Estimates for ideal, clean interfaces

crystal; theory; remark; ideal work of separation [J/m2]
hexagonal Hf5Ge3(0001)/CsCl-type YbPd(111) interface; ML-estimated r2SCAN+rVV10; -; 3.79
monoclinic CuAl(10-1)/trigonal AlPO4(0001) interface; ML-estimated r2SCAN+rVV10; this method failed a lab check: work of separation; 1.69
tetragonal Ba2TiSi2O8(100)/SiO2(101) [P41212] interface; ML-estimated r2SCAN+rVV10; -; 2.66
hexagonal GaN(10-10)/tetragonal KAlF4(001) interface; ML-estimated r2SCAN+rVV10; -; 0.3
F-43m AlP(100) on I4/mmm Ba2HfS4(001); ML-estimated r2SCAN+rVV10; -; 0.79
cubic TmMg(110)/cubic ScAl3(100) interface; ML-estimated r2SCAN+rVV10; -; 2.4
fcc Pt(111)/cubic Ge(100) interface; ML-estimated r2SCAN+rVV10; this method failed a lab check: work of separation; 3.17
hexagonal WC(11-20)/trigonal Sc2C(0001) interface; ML-estimated r2SCAN+rVV10; -; 3.66
Cd(0001)/Sr2TiO4(001) interface; ML-estimated r2SCAN+rVV10; this method failed a lab check: a work of adhesion's change between two substrates; 0.64
antifluorite Mg2Si(110)/cubic ZnS(110) interface; ML-estimated r2SCAN+rVV10; -; 0.78
orthorhombic CaAg(010)/TiO2(100) [P42/mnm] interface; ML-estimated r2SCAN+rVV10; this method failed a lab check: work of separation; 1.59
cubic LaPb3(100)/tetragonal Na2HgO2(001) interface; ML-estimated r2SCAN+rVV10; this method failed a lab check: work of separation; 1.25
RuAl(110)/BaO-terminated BaTiO3(001) interface; ML-estimated r2SCAN+rVV10; this method failed a lab check: a work of adhesion's change between two substrates; 0.75
1T-PtTe2(0001)/bcc Mo(111) interface; ML-estimated r2SCAN+rVV10; -; 2.12
Al(111) on WO3(001) (monoclinic tungsten trioxide structure); ML-estimated r2SCAN+rVV10; this method failed a lab check: a work of adhesion's change between two substrates; 1.42
Fm-3m Pd(111) on Immm LiC(011); ML-estimated r2SCAN+rVV10; this method failed a lab check: work of separation; 1.93
I4/mcm CuAl2(110) on R-3m Ca2PI(0001); ML-estimated r2SCAN+rVV10; this method failed a lab check: work of separation; 0.28
Pm-3m LaB6(111) on P4/mmm PdHg(101); ML-estimated r2SCAN+rVV10; -; 1.85
tetragonal LaCuOS(102)/cubic ZnSe(100) interface; ML-estimated r2SCAN+rVV10; -; 0.87
P63mc Ru7B3(0001) on Fm-3m Pb(111); ML-estimated r2SCAN+rVV10; -; 3.05
Pm-3m BaSnO3(110) on R-3m SrZrN2(10-14); ML-estimated r2SCAN+rVV10; -; 1.46
Pm-3m YZn(110) on Im-3m Ta(110); ML-estimated r2SCAN+rVV10; -; 3.24
hexagonal CdSe(0001)B/cubic InP(111)A interface; ML-estimated r2SCAN+rVV10; -; 1.69
orthorhombic Rb2Se3(010)/orthorhombic ZnSb(100) interface; ML-estimated r2SCAN+rVV10; -; 0.31